Within ML-r²SCAN+rVV10, Rb2PtBr6 in Fm-3m, no. 225 (temp. 300 K) is found to have a lattice thermal diffusivity of 0.43 mm²/s.